Estimates, from a fitted model

# ML-estimated Debye characteristic temperature [kelvin]; ML-estimated formation enthalpy [eV/atom]; ML-estimated bulk modulus B [GPa]; ML-estimated T_m [K]; ML-estimated thermal conductivity κ [W/m·K]
intermetallic Al3Ti2 is 580 -0.43 109 1700 29.7
indium germanide (In0.79Ge0.21) is 126 -0.03 44.3 410 31.0
SrRu0.8Co1.2Al9 is 437 -0.37 85 1400 24.3
cubic nickel tungsten nitride (Ni6W6N) (Fd-3m) is 408 -0.11 338 2000 9.8
Ba3Mn7O15 is 421 -2.37 115 1700 2.34
intermetallic KAu3 is 149 -0.22 57 1100 31.5
VTiTaNbHf is 224 -0.06 132 1800 14.3
intermetallic Nb0.26Hf0.74 is 152 -0.06 105 2000 14.7
Eu2RhGe3 is 242 -0.80 69 1400 3.74
palladium bromide (PdBr) is 158 -0.36 32.1 760 8.1
intermetallic SrCd3 is 203 -0.27 39.2 930 25.9
Ho3As6Au20 is 161 -0.31 117 1200 11.8
B0.55Ga0.55Rh is 393 -0.59 219 1600 30.4
cubic intermetallic Ti0.89Mo0.11 (Im-3m) is 292 -0.03 108 1700 11.7
intermetallic SrCu is 173 -0.06 23.6 880 50.0
magnesium cadmium cobalt germanide (Mg3Cd2Co3Ge4) is 337 -0.23 92 1100 13.4